Compound & Space group & Method & Remark & Result \\
\hline
Sr$_{3}$PbGa$_{2}$Ta$_{2}$O$_{12}$ & R$\bar{3}$ & ML-r2SCAN meta-GGA & - & hole effective mass m$_{h}$* 2.03 m0 \\
Rb$_{2}$Ag$_{3}$(107) surface & Immm & ML-DFT (PBEsol) & - & work function 2.43 eV \\
Cu(001) on SrMoO4(001) (scheelite structure) & - & ML-r²SCAN+rVV10 & this method failed a lab check & work of separation W$_{sep}$ 0.70 J m-2 \\
PbZr$_{x}$Hf$_{1-x}$O$_{3}$ (x = 0.5)/CaHfO$_{3}$ heterojunction, (001) orientation, at the in-plane lattice constant of BaSn$_{0.25}$Ge$_{0.75}$O$_{3}$ & - & an ML model of a dielectric-dependent hybrid + SOC & this method failed a lab check & E$_{v}$(PbZr$_{0.5}$Hf$_{0.5}$O$_{3}$) - E$_{v}$(CaHfO$_{3}$) 1.15 eV \\
PbZrO$_{4}$ & Pc & ML-r²SCAN+rVV10 & - & predicted band gap E$_{g}$ 1.78 eV \\
interface between a-SrO and InAs & - & ML-r²SCAN with hybrid band edges & a learned potential made the glass; this method failed a lab check & electron injection barrier 2.41 eV \\
Hf$_{3}$ReO & Cmcm & ML-r2SCAN meta-GGA & - & formation energy per atom -1.34 eV atom⁻¹ \\
Zr$_{4}$Zn$_{3}$Pd$_{6}$Rh$_{2}$Au$_{5}$ & R3m & ML-r2SCAN meta-GGA & - & formation energy per atom -0.62 eV atom⁻¹ \\